At the ML-r2SCAN level, tetragonal Al1 Fe13 Y6 in I4/mcm, tetragonal shows an absolute spin polarisation at the Fermi level of 26.6 %.
According to ML-r2SCAN, tetragonal Co1 Ge1 Sc1 in P4/nmm, tetragonal has an absolute spin polarisation at the Fermi level of 0.1 %.
According to ML-r2SCAN, GdNb2 in I4/mmm has an absolute spin polarisation at the Fermi level of 3.4 %.
At the ML-r²SCAN+rVV10 level, orthorhombic Co1 Sb1 Te2 in Immm, orthorhombic shows an absolute spin polarisation at the Fermi level of 13.1 %.
At the ML-PBEsol level, CoPdB2 in Amm2 shows an absolute spin polarisation at the Fermi level of 1.2 %.
At the ML-r2SCAN level, cubic Mn15 Ni16 Pd1 in Fm-3m, cubic shows an absolute spin polarisation at the Fermi level of 41.6 %.
At the ML-r2SCAN level, cubic Al1 Mn3 in Pm-3m, cubic shows an absolute spin polarisation at the Fermi level of 6.7 %.
At the ML-r2SCAN level, hexagonal Ni4 Pd2 Rh6 Sc3 in P-6m2, hexagonal shows an absolute spin polarisation at the Fermi level of 27.0 %.